Estimates from a network trained on simulations for possibly hypothetical materials (not simulated directly):

[ML-HSE06 with spin–orbit coupling] ZnSSe (Se fraction 0.875)/AlP heterostructure, strained to GaAs (001) (remark: this method failed a lab check): CBO (second layer relative to the first layer) = -0.3 eV
[ML-HSE06 with spin–orbit coupling] In0.25Al0.375Ga0.375As/InGaP (In fraction 0.625) heterostructure, strained to InP (110) (remark: this method failed a lab check): CBO (second layer relative to the first layer) = -0.1 eV
[ML-HSE06 with spin–orbit coupling] GaN/In0.125Al0.25Ga0.625N on GaN(10−10) (remark: this method failed a lab check): CBO (second layer relative to the first layer) = -0.1 eV
[ML-HSE06 with spin–orbit coupling] SiGe (Ge fraction 0.875)/Hg0.125Zn0.875S0.6875Se0.3125 heterostructure, strained to Ge (110) (remark: this method failed a lab check): CBO (second layer relative to the first layer) = -0.2 eV
[ML-HSE06 with spin–orbit coupling] InAs/InAlP (In fraction 0.625) heterostructure, strained to In0.0625Ga0.9375As (001) (remark: this method failed a lab check): CBO (second layer relative to the first layer) = 1.0 eV
[ML-HSE06 with spin–orbit coupling] SiGe (Ge fraction 0.25)/GeSn (Sn fraction 0.125) heterostructure, strained to AlP (001) (remark: this method failed a lab check): CBO (second layer relative to the first layer) = 0.0 eV
[ML-HSE06 with spin–orbit coupling] MgSeTe (Te fraction 0.375)/Hg0.1875Mg0.8125Se0.875Te0.125 heterostructure, strained to InP (110) (remark: this method failed a lab check): CBO (second layer relative to the first layer) = -0.7 eV
[ML-HSE06 with spin–orbit coupling] InGaSb (In fraction 0.5)/AlGaSb (Al fraction 0.625) heterostructure, strained to GaSb (001) (remark: this method failed a lab check): CBO (second layer relative to the first layer) = 0.6 eV
[ML-HSE06 with spin–orbit coupling] GaAs0.3125Sb0.6875/In0.5Al0.5As on InP(110) (remark: this method failed a lab check): CBO (second layer relative to the first layer) = -0.1 eV
[ML-HSE06 with spin–orbit coupling] GaAsP (P fraction 0.6875)/In0.1875Ga0.8125As0.625P0.375 heterostructure, strained to Ge (110) (remark: this method failed a lab check): CBO (second layer relative to the first layer) = -0.2 eV
[ML-HSE06 with spin–orbit coupling] GaAs0.125Sb0.875/Al0.125Ga0.875As0.1875Sb0.8125 on InP(001) (remark: this method failed a lab check): CBO (second layer relative to the first layer) = 0.0 eV
[ML-HSE06 with spin–orbit coupling] GaAsP (P fraction 0.375)/GaAsSb (Sb fraction 0.25) heterostructure, strained to InP (001) (remark: this method failed a lab check): CBO (second layer relative to the first layer) = -0.1 eV
[ML-HSE06 with spin–orbit coupling] InAlAs (In fraction 0.375)/AlAsSb (Sb fraction 0.5) heterostructure, strained to InAs (110) (remark: this method failed a lab check): CBO (second layer relative to the first layer) = 0.6 eV
[ML-HSE06 with spin–orbit coupling] In0.375Al0.25Ga0.375N/AlGaN (Al fraction 0.5) heterostructure, strained to Mg0.0625Zn0.9375O (0001) (remark: this method failed a lab check): CBO (second layer relative to the first layer) = 1.2 eV
[ML-HSE06 with spin–orbit coupling] Ge/Zn0.8125Cd0.1875Se on Ge(110) (remark: this method failed a lab check): CBO (second layer relative to the first layer) = -0.1 eV
[ML-HSE06 with spin–orbit coupling] ZnCdSe (Zn fraction 0.5625)/InGaP (In fraction 0.6875) heterostructure, strained to In0.6875Ga0.3125P (001) (remark: this method failed a lab check): CBO (second layer relative to the first layer) = 0.2 eV
[ML-HSE06 with spin–orbit coupling] SiGe (Ge fraction 0.65625)/GeSn (Sn fraction 0.03125) heterostructure, strained to Si0.25Ge0.75 (001) (remark: this method failed a lab check): CBO (second layer relative to the first layer) = 0.1 eV
[ML-HSE06 with spin–orbit coupling] In0.9375Al0.0625As0.9375Sb0.0625/In0.25Al0.75Sb on In0.125Al0.875Sb(001) (remark: this method failed a lab check): CBO (second layer relative to the first layer) = 1.5 eV
[ML-HSE06 with spin–orbit coupling] In0.75Al0.25As/In0.6875Al0.125Ga0.1875As0.6875Sb0.3125 on InP(110) (remark: this method failed a lab check): CBO (second layer relative to the first layer) = 0.0 eV
[ML-HSE06 with spin–orbit coupling] In0.75Ga0.25As0.5625P0.4375/In0.875Ga0.125As0.25P0.75 on InAs(001) (remark: this method failed a lab check): CBO (second layer relative to the first layer) = 0.1 eV
[ML-HSE06 with spin–orbit coupling] SiGe (Ge fraction 0.75)/SiGe (Ge fraction 0.21875) heterostructure, strained to Si (001) (remark: this method failed a lab check): CBO (second layer relative to the first layer) = -0.2 eV
[ML-HSE06 with spin–orbit coupling] In0.75Al0.25As0.375Sb0.625/In0.25Al0.75As0.5Sb0.5 heterostructure, strained to InAs (001) (remark: this method failed a lab check): CBO (second layer relative to the first layer) = 0.5 eV
[ML-HSE06 with spin–orbit coupling] In0.125Ga0.875As0.1875Sb0.8125/In0.1875Ga0.8125As0.75P0.25 heterostructure, strained to GaSb (001) (remark: this method failed a lab check): CBO (second layer relative to the first layer) = -0.4 eV
[ML-HSE06 with spin–orbit coupling] InGaAs (In fraction 0.1875)/SiGe (Ge fraction 0.875) heterostructure, strained to GaAs (001) (remark: this method failed a lab check): CBO (second layer relative to the first layer) = 0.2 eV